Compound & Space group & Method & G [GPa] \\
\hline
MnTaS4 & Cmmm & ML-r²SCAN+rVV10 & 26 \\
GaHf$_{3}$C$_{2}$ & No. 194 & ML-r2SCAN meta-GGA & 131 \\
MgHf2Zr3Ta2O16 & P-1 & ML-r2SCAN meta-GGA & 90 \\
Sn$_{2}$GaPdBa & No. 47 & ML-r2SCAN meta-GGA & 28 \\